Machine-learning estimates, not calculations

Crystal; Theory; Remark; Result
In(101) bonded to SrO(110) (rock salt type); surrogate r2SCAN+rVV10; this method failed a lab check: a work of adhesion's change between two substrates; separation work 1.31 J m⁻²
HfB2(10-11) [P6/mmm]/MoTe2(0001) [P63/mmc] interface; surrogate r2SCAN+rVV10; this method failed a lab check: work of separation; ideal work of separation (W_sep) 0.73 J m⁻²
Fm-3m Pt(100) on I41/amd Sn(100); surrogate r2SCAN+rVV10; -; ideal work of separation (W_sep) 3.7 J m⁻²
Cr2AlC(0001) [P63/mmc]/SrIn2O4(100) [Pnma] interface; surrogate r2SCAN+rVV10; this method failed a lab check: work of separation; ideal work of separation (W_sep) 3.46 J m⁻²
LaAlO3(10-14) [R-3c]/GdGaO3(001) [Pnma] interface; surrogate r2SCAN+rVV10; -; ideal work of separation (W_sep) 3.68 J m⁻²
LaCd(110) [Pm-3m]/MgPd(110) [Pm-3m] interface; surrogate r2SCAN+rVV10; -; ideal work of separation (W_sep) 2.04 J m⁻²
Ti2InN(0001) [P63/mmc]/PtSi(100) [Pnma] interface; surrogate r2SCAN+rVV10; -; ideal work of separation (W_sep) 4.5 J m⁻²
P4132 Mo3Al2C(110) on R3m NiS(02-21); surrogate r2SCAN+rVV10; -; ideal work of separation (W_sep) 3.08 J m⁻²
Cmcm ScSi(010) on R-3m LaSb5O12(10-14); surrogate r2SCAN+rVV10; this method failed a lab check: work of separation; ideal work of separation (W_sep) 2.2 J m⁻²
ThO2(111) [Fm-3m]/AlInN2(110) [Pmc21] [wurtzite (10-10)] interface; surrogate r2SCAN+rVV10; -; ideal work of separation (W_sep) 1.34 J m⁻²
HgIn(11-20) [R-3m]/BaZrO3(100) [Pm-3m] interface; surrogate r2SCAN+rVV10; this method failed a lab check: work of separation; ideal work of separation (W_sep) 0.67 J m⁻²
SrTl(110) [Pm-3m]/LiF(100) [Fm-3m] interface; surrogate r2SCAN+rVV10; this method failed a lab check: work of separation; ideal work of separation (W_sep) 0.46 J m⁻²